Surrogate-model predictions

Q: What does ML-estimated r²SCAN+rVV10 give for B2 TmTl(111) on top of fluorite-type PtIn2(111)?
A: The work of separation is 2 J/m².

Task: estimate the ML-estimated r²SCAN+rVV10 result for hexagonal Hf2S(10-12) on top of cubic LaTe(100).
Answer: work of separation 1.6 J/m²